According to ML-r2SCAN, rhombohedral Ta2Ru3As2 in No. 160 has an effective hole mass parallel to the ab plane of 0.9 mₑ.
At the ML-r2SCAN level, BaMn2Cr2F12 in R3m shows an effective hole mass parallel to the ab plane of 21 mₑ.
At the ML-r²SCAN+rVV10 level, BiScH2At4 in P-6m2 shows an effective hole mass parallel to the ab plane of 0.7 mₑ.
According to ML-r²SCAN+rVV10, rhombohedral KAlSbH in No. 160 has an effective hole mass parallel to the ab plane of 0.4 mₑ.
According to ML-r²SCAN+rVV10, tetragonal Li5AgBr4 in No. 139 has an effective hole mass parallel to the ab plane of 0.29 mₑ.
According to ML-r2SCAN, trigonal CsPtIO6 in No. 149 has an effective hole mass parallel to the ab plane of 8 mₑ.
At the ML-r²SCAN+U level, trigonal K2Fe2S(BS3)2 in No. 150 shows an effective hole mass parallel to the ab plane of 2.5 mₑ.
According to ML-r2SCAN, rhombohedral LiCdF3 in No. 161 has an effective hole mass parallel to the ab plane of 4 mₑ.